Estimated by a model fitted to DFT

Task: estimate the estimated r²SCAN+rVV10 result for cubic LiTl(110) covered by orthorhombic ScGe2(010).
Answer: work of interfacial separation 1.38 J m-2

Q: What does estimated r²SCAN+rVV10 give for P4/nmm SnO(001) on Fd-3m Si(110)?
A: The work of interfacial separation is 0.92 J m-2.

Task: estimate the estimated r²SCAN+rVV10 result for Fm-3m TbTe(100) on P63/mmc ZrNi3(0001).
Answer: work of interfacial separation 2.04 J m-2

Task: estimate the estimated r²SCAN+rVV10 result for hexagonal GaS(0001) covered by orthorhombic K2PtS2(001).
Answer: work of interfacial separation 0.23 J m-2

Task: estimate the estimated r²SCAN+rVV10 result for trigonal Ge2Sb2Te5(0001) covered by orthorhombic Cu2SnTe3(010) (remark: this method failed a lab check: work of separation).
Answer: work of interfacial separation 0.22 J m-2

Task: estimate the estimated r²SCAN+rVV10 result for cubic BP(110) covered by cubic ZrRh3(111) (remark: this method failed a lab check: work of separation).
Answer: work of interfacial separation 3.42 J m-2

Task: estimate the estimated r²SCAN+rVV10 result for cubic AlSb(110) covered by tetragonal ZnSnSb2(110).
Answer: work of interfacial separation 1.43 J m-2

Q: What does estimated r²SCAN+rVV10 give for Cd(0001) on Ta-ended TaB2(0001) (aluminium diboride structure) (remark: this method has passed no lab check, and failed one on pairs that react)?
A: The work of separation (WoS) is 3.08 J m-2.

Task: estimate the estimated r²SCAN+rVV10 result for trigonal SrMg2N2(0001) covered by cubic ErSb(100) (remark: this method failed a lab check: work of separation).
Answer: work of interfacial separation 0.9 J m-2

Task: estimate the estimated r²SCAN+rVV10 result for tetragonal AgYTe2(100) covered by orthorhombic Cu2ZnSiS4(010).
Answer: work of interfacial separation 0.26 J m-2

Task: estimate the estimated r²SCAN+rVV10 result for Au(001) on GeO2(110) (rutile structure) (remark: this method failed a lab check: a work of adhesion's change between two substrates).
Answer: work of separation (WoS) 0.76 J m-2

Q: What does estimated r²SCAN+rVV10 give for cubic SrO(100) covered by cubic LiI(100)?
A: The work of interfacial separation is 0.44 J m-2.

Q: What does estimated r²SCAN+rVV10 give for tetragonal Pb2ZrTiO6(110) [perovskite (100)] covered by tetragonal ZnIn2Se4(100)?
A: The work of interfacial separation is 0.28 J m-2.

Q: What does estimated r²SCAN+rVV10 give for hexagonal ZrB2(0001) covered by tetragonal MoSi2(001)?
A: The work of interfacial separation is 4.68 J m-2.

Q: What does estimated r²SCAN+rVV10 give for Cd(0001) on Ta2C(01−11) (anti-CdI2 structure) (remark: this method has passed no lab check, and failed one on pairs that react)?
A: The work of separation (WoS) is 2.03 J m-2.

Task: estimate the estimated r²SCAN+rVV10 result for cubic CdTe(110) covered by hexagonal Ru(0001) (remark: this method failed a lab check: work of separation).
Answer: work of interfacial separation 1.61 J m-2

Task: estimate the estimated r²SCAN+rVV10 result for cubic Na2O(111) covered by cubic PtAl(111) (remark: this method failed a lab check: work of separation).
Answer: work of interfacial separation 1.65 J m-2

Task: estimate the estimated r²SCAN+rVV10 result for orthorhombic Ag2SiO3(011) covered by monoclinic TaSb2(20-1) (remark: this method failed a lab check: work of separation).
Answer: work of interfacial separation 1.29 J m-2

Task: estimate the estimated r²SCAN+rVV10 result for trigonal Te(10-10) covered by orthorhombic WP2(010) (remark: this method failed a lab check: work of separation).
Answer: work of interfacial separation 0.34 J m-2

Q: What does estimated r²SCAN+rVV10 give for cubic HfC(100) covered by W(111) (Im-3m)?
A: The work of interfacial separation is 3.11 J m-2.

Q: What does estimated r²SCAN+rVV10 give for rhombohedral NdAlO3(11-20) covered by cubic HoHg(110) (remark: this method failed a lab check: work of separation)?
A: The work of interfacial separation is 1.95 J m-2.

Q: What does estimated r²SCAN+rVV10 give for cubic TmAu(110) covered by monoclinic NbSb2(20-1)?
A: The work of interfacial separation is 2.03 J m-2.

Task: estimate the estimated r²SCAN+rVV10 result for trigonal CaMg2As2(0001) covered by cubic TmMg(110) (remark: this method failed a lab check: work of separation).
Answer: work of interfacial separation 1.27 J m-2

Q: What does estimated r²SCAN+rVV10 give for cubic YbIn(111) covered by cubic NiMnSb(111)?
A: The work of interfacial separation is 2.41 J m-2.